HgZnF4 (I41/a), at 300 K | ML-r2SCAN meta-GGA | frequency below which heat is carried (50%) 41.3 cm-1
Cl11Cs3NaRhSrZn (P-1, no. 2), 300 K | ML-r2SCAN+rVV10 | frequency below which heat is carried (50%) 24.0 cm-1
Ca2Ga4Se11Sr3 (P2/m, no. 10), 300 K | ML-r2SCAN+rVV10 | frequency below which heat is carried (50%) 33.0 cm-1
AgCoGe2O7 (C2), at 300 K | ML-r2SCAN meta-GGA | frequency below which heat is carried (50%) 62.5 cm-1